# Values estimated by a neural network for materials that may not exist

BiGeBO5 (P31), (11-25) surface | ML-r2SCAN+U+rVV10 | valence band maximum below the vacuum level 6.85 eV
K3Yb2Cu8Bi2Sb6 (P63/mmc) | ML-r2SCAN | bare plasma frequency ωpl 2.24 eV
MgTe0.8125S0.1875/CdTe0.75S0.25 interface, strained to CdTe (001) | ML-HSE06 with spin–orbit coupling (remark: this method failed a lab check) | ΔEv (MgS0.1875Te0.8125 relative to CdS0.25Te0.75) -0.48 eV
HfMn10AlNi3Pd (P3m1) | ML-r2SCAN | elastic shear modulus 66 GPa
ZnSe/GaP0.125As0.875 interface, strained to GaAs (001) | ML-HSE06 with spin–orbit coupling (remark: this method failed a lab check) | ΔEv (ZnSe relative to GaAs0.875P0.125) -0.86 eV
cubic GaAs(110) grown on tetragonal GeO2(110) | ML-r2SCAN+rVV10 (remark: this method failed a lab check) | W_sep 0.74 J/m2
amorphous In67Zr17La16 oxide | ML-r2SCAN+rVV10 (remark: a learned potential made the glass) | density (d) 6.48 g/cm^3
amorphous Fe79B10Al11 | ML-r2SCAN (remark: a learned potential made the glass; the modulus is about 15% above a fully relaxed glass's) | Young's modulus 149 GPa